Neural-network predictions (not simulated directly)

- monoclinic Ba3La3Mg6Ga16 (P21/c): ML-DFT (r2SCAN) plasma frequency 2.43 eV